Surrogate-model predictions

TiSe2(0001) on top of Hf2N2S(0001); ML-r2SCAN+rVV10 (remark: this method failed a lab check: work of separation); work of separation W_sep: 0.74 J m⁻²
P4/mmm MnIr(110) on P63/mmc Mg(10-10); ML-r2SCAN+rVV10; work of separation W_sep: 3.07 J m⁻²
Sr(001) on CoSi(001) (FeSi structure); ML-r2SCAN+rVV10 (remark: this method has passed no lab check, and failed one on pairs that react); work of separation W_sep: 2.08 J m⁻²
ThP(100) on top of RbCaF3(100); ML-r2SCAN+rVV10 (remark: this method failed a lab check: work of separation); work of separation W_sep: 0.74 J m⁻²
TaAs(103) on top of PtIn2(111); ML-r2SCAN+rVV10; work of separation W_sep: 1.29 J m⁻²
trigonal Pr2O3(0001) on top of TlBr(110); ML-r2SCAN+rVV10; work of separation W_sep: 0.56 J m⁻²
Ba2ZnAs2(110) on top of CaMg2Sb2(0001); ML-r2SCAN+rVV10; work of separation W_sep: 0.78 J m⁻²
Ta-terminated tungsten carbide-structured TaN(10−12)/Ir(001) interface; ML-r2SCAN+rVV10 (remark: this method has passed no lab check, and failed one on pairs that react); work of separation W_sep: 6.01 J m⁻²
P63/mmc Ti2AlN(0001) on P63/mmc VP(10-10); ML-r2SCAN+rVV10; work of separation W_sep: 3.84 J m⁻²
Be(0001) on top of SrMg2N2(0001); ML-r2SCAN+rVV10 (remark: this method failed a lab check: work of separation); work of separation W_sep: 1.16 J m⁻²
Se(10-10) on top of CaPdF6(01-12); ML-r2SCAN+rVV10; work of separation W_sep: 0.31 J m⁻²
P4/mmm SrNb4O6(001) on Pm-3m CoGa(110); ML-r2SCAN+rVV10; work of separation W_sep: 1.58 J m⁻²
Zr(10-10) on top of Ta2N(10-10); ML-r2SCAN+rVV10; work of separation W_sep: 4.62 J m⁻²
Pbcn V2C(111) on P42/mnm MgSb2O6(001); ML-r2SCAN+rVV10 (remark: this method failed a lab check: work of separation); work of separation W_sep: 4.88 J m⁻²
CoSi2(110) on top of PdCu3(100); ML-r2SCAN+rVV10; work of separation W_sep: 3.46 J m⁻²
V3B4(001) on top of CaAgAs(10-10); ML-r2SCAN+rVV10 (remark: this method failed a lab check: work of separation); work of separation W_sep: 2.81 J m⁻²
ScSb(100) on top of TiN(100); ML-r2SCAN+rVV10; work of separation W_sep: 1.16 J m⁻²
R-3m Sr2NBr(10-14) on Fm-3m Li2O(111); ML-r2SCAN+rVV10; work of separation W_sep: 0.44 J m⁻²
Cmcm ZrSi(010) on C2/c Ta2O5(110); ML-r2SCAN+rVV10 (remark: this method failed a lab check: work of separation); work of separation W_sep: 1.01 J m⁻²
Fm-3m TaC(100) on P21/m HfTe3(001); ML-r2SCAN+rVV10; work of separation W_sep: 0.95 J m⁻²
Pb(111) on B-ended NbB2(0001) (aluminium diboride structure); ML-r2SCAN+rVV10 (remark: this method has passed no lab check, and failed one on pairs that react); work of separation W_sep: 1.66 J m⁻²
TaB(001) on top of Al(111); ML-r2SCAN+rVV10; work of separation W_sep: 3.41 J m⁻²
Ti3AlN(100) on top of PrCd(100); ML-r2SCAN+rVV10; work of separation W_sep: 2.16 J m⁻²
HfMo2(100) on top of CaI2(0001); ML-r2SCAN+rVV10 (remark: this method failed a lab check: work of separation); work of separation W_sep: 0.59 J m⁻²